These calculated values have been blurred a little, so none is exact

| formula | symmetry | system | theory | remark | result |
|---|---|---|---|---|---|
| 4H-SiC | P63mc | Mg on Si's site next to Si on C's site | approximate HSE06 | - | binding energy Eb (> 0 is attractive) for Mg_Si[0] + Si_C[0] ⇌ (Mg_Si-Si_C)[0] 1.23 eV |
| wurtzite GaN | - | H at an interstitial site complexed with Ca on the Ga site (H_i–Ca_Ga) | approximate HSE06 | - | binding energy Eb (> 0 is attractive) for Ca_Ga[-1] + H_i[+1] ⇌ (Ca_Ga-H_i)[0] 1.77 eV |
| monoclinic HfO2 | - | Mg on the Hf site complexed with In on the Hf site (MgHf–InHf) | approximate HSE06 | the host may rearrange around In_Hf–Mg_Hf(0) | (0/-1) defect level below the bottom of the conduction band 4.99 eV |
| zincblende InP | - | S on the P site complexed with Mg on the In site (SP–MgIn) | approximate HSE06 | - | binding energy Eb (> 0 is attractive) for Fermi energy at the conduction band edge 0.63 eV |
| zircon-type HfSiO4 | - | antisite Si on the Hf sublattice complexed with Al on the Si site (SiHf–AlSi) | approximate HSE06 | Al_Si–Si_Hf can rearrange into a lower defect | binding energy Eb (> 0 is attractive) for neutral defects 1.02 eV |
| theta-Al2O3 | - | Mg on the Al site complexed with Ga on the Al site (MgAl–GaAl) | approximate HSE06 | - | (0/-1) defect level below the bottom of the conduction band 6.22 eV |
| diamond cubic Si | Fd-3m, No. 227 | substitutional S complexed with substitutional B (SSi–BSi) | approximate HSE06 | - | (+1/0) defect level below the bottom of the conduction band 0.5 eV |
| alpha-BeO | - | F on the O site complexed with B on the Be site (FO–BBe) | approximate HSE06 | B_Be–F_O can rearrange into a lower defect | binding energy Eb (> 0 is attractive) for neutral defects 3.96 eV |
| monoclinic ZrO2 | P21/c | Ca on Zr's site next to Sc on Zr's site | approximate HSE06 | the host may rearrange around Ca_Zr–Sc_Zr(-1) | (-1/-3) defect level above the top of the valence band 1.57 eV |
| ZnGaInO4 | P2/m, No. 10 | H at an interstitial site complexed with F on the O site (H_i–F_O), chemically ordered alloy | approximate HSE06 | - | binding energy Eb (> 0 is attractive) for Fermi energy at the valence band edge -0.16 eV |
| ordered Hf0.5Zr0.5O2 | Pc, No. 7 | Ti on the Hf site complexed with La on the Zr site (TiHf–LaZr), chemically ordered alloy | approximate HSE06 | - | (-2/-3) defect level above the top of the valence band 4.77 eV |
| beta-Ga2O3 | C2/m, No. 12 | Sn on the Ga site complexed with Li on the Ga site (SnGa–LiGa) | approximate HSE06 | - | binding energy Eb (> 0 is attractive) for Li_Ga[-1] + Sn_Ga[+1] ⇌ (Li_Ga-Sn_Ga)[0] 0.13 eV |
| wurtzite AlN | - | native N interstitial complexed with a native N interstitial (N_i–N_i) | approximate HSE06 | - | (-1/-2) defect level above the top of the valence band 3.02 eV |
| α-quartz SiO2 | - | Ge on the Si site complexed with Ge on the Si site (GeSi–GeSi) | approximate HSE06 | Ge_Si–Ge_Si(-2) has rearranged away from the named sites; some electrons of Ge_Si–Ge_Si(-2) may be the host's own; the host may rearrange around Ge_Si–Ge_Si(-2) | (0/-2) defect level above the top of the valence band 6.77 eV |